Formula	Symmetry	Theory	ρ × λ (worst axis) [×10⁻¹⁶ Ω m²]
Mo2Pt8W11	P4/n	ML-DFT-r2SCAN	25.5
Ba<sub>2</sub>Cu<sub>2</sub>Sb	C2/c, monoclinic	ML-DFT-r2SCAN	98
ScGd<sub>3</sub>Nb<sub>8</sub>	R3m, rhombohedral	ML-DFT-r2SCAN	14.8
WSi	Pnma, orthorhombic	ML-DFT-r2SCAN	34.9
CaFe<sub>2</sub>C<sub>2</sub>	I4/mmm, tetragonal	ML-DFT-r2SCAN	52
SrCa4Ga2	P21/m	ML-DFT-r2SCAN	103
Zr<sub>2</sub>AuZn<sub>2</sub>	C2/m, monoclinic	ML-DFT-r2SCAN	26.4
La2Ge9	Pnma	ML-DFT-r2SCAN	92
Sc<sub>2</sub>N	Cmce, orthorhombic	ML-r2SCAN+rVV10	56
TiNb<sub>2</sub>Ir	Ama2, orthorhombic	ML-DFT-r2SCAN	14.0
Ca<sub>6</sub>PdPt<sub>5</sub>	Cmmm, orthorhombic	ML-DFT-r2SCAN	35.5
MgPdHg2	I4/mmm	ML-DFT-r2SCAN	14.4
La2YScO	P4/mmm	ML-DFT-r2SCAN	18.3
BaGaC	Pmma, orthorhombic	ML-r2SCAN+rVV10	67
HfCa2Mg3	P6/mmm	ML-DFT-r2SCAN	25.8
Sr<sub>3</sub>Ir<sub>2</sub>In<sub>3</sub>	C2/m, monoclinic	ML-DFT-r2SCAN	38.0
TiGe	Cmcm, orthorhombic	ML-DFT-r2SCAN	25.9
CoNiIn<sub>6</sub>	Pmn2<sub>1</sub>, orthorhombic	ML-DFT-r2SCAN	27.7
Hf2CuPd	Cmcm	ML-DFT-r2SCAN	23.5
Ba2Ir3Si	Fmmm	ML-DFT-r2SCAN	86
LaAgCaZn2	I-4m2	ML-DFT-r2SCAN	19.1
ThPdGe	Imm2	ML-DFT-r2SCAN	77
Ac6Y15MnB3Te14	I4/mcm	ML-r2SCAN+rVV10	74
Y<sub>4</sub>CBi<sub>2</sub>S	P2/m, monoclinic	ML-DFT-r2SCAN	79
Zr<sub>15</sub>Cu<sub>9</sub>Sn<sub>6</sub>Ir<sub>10</sub>	P4/nmm, tetragonal	ML-DFT-r2SCAN	88
Ga<sub>5</sub>Co<sub>2</sub>Ag<sub>5</sub>	I4/mcm, tetragonal	ML-DFT-r2SCAN	32.6
Zr<sub>4</sub>VFe<sub>5</sub>	P4/mmm, tetragonal	ML-DFT-r2SCAN	21.1
SrYbZn<sub>2</sub>Ga<sub>6</sub>	P6/mmm, hexagonal	ML-DFT-r2SCAN	28.5
Ba<sub>3</sub>Ag<sub>2</sub>P<sub>4</sub>	C2/m, monoclinic	ML-DFT-r2SCAN	145
NaCa<sub>3</sub>Pd<sub>8</sub>	R3m, rhombohedral	ML-DFT-r2SCAN	19.0
Hf<sub>2</sub>Nb<sub>4</sub>C<sub>3</sub>S<sub>3</sub>	I2<sub>1</sub>2<sub>1</sub>2<sub>1</sub>, orthorhombic	ML-DFT-r2SCAN	44.6
MgInAg<sub>2</sub>	Pmm2, orthorhombic	ML-DFT-r2SCAN	13.3